Estimates, from a fitted model

# ML-estimated formation enthalpy per atom [eV/atom]; ML-estimated highest zone-center phonon frequency [cm⁻¹]; ML-estimated Young modulus [GPa]
FPrSe, -3.17, 294, 120
Co2S (P63/mmc), -0.30, 376, 160
Zn2Te4P5HO23, -1.86, 1326, 79
ClLaNi, -1.39, 269, 57
PH6CAs3F6, -1.11, 2365, 14
GdSc3, -0.14, 207, 71
CuI2O8, -0.30, 934, 44
Cd3Cs10H16, -0.26, 1074, 19
Cl2CuH2O, -0.89, 2323, 30
CeSi2O6, -3.31, 1063, 130
CoS0.801O0.089, -0.53, 426, 150
OI, -0.22, 657, 25
CsIBr2 (R-3m), -1.17, 187, 13
Cd2N6, 0.53, 2025, 42
Fe0.01Ga0.99BO3, -2.47, 1304, 280
Br21CaK7Re3, -1.33, 252, 18